Estimates from a network trained on simulations for real and hypothetical materials (not simulated directly):

Zr$_2$NbGa in P4/mmm, no. 123; ML-DFT (r2SCAN); density ρ: 7.32 g/cm3
Ir8Ga2B in Immm; ML-DFT (r2SCAN); density ρ: 18.5 g/cm3
CoH$_7$C$_{10}$Br$_2$O$_7$ in R3, no. 146; ML-r2SCAN+rVV10; density ρ: 2.27 g/cm3
Sn$_2$SiS$_6$ in C2/c, no. 15; ML-r2SCAN+rVV10; density ρ: 3.28 g/cm3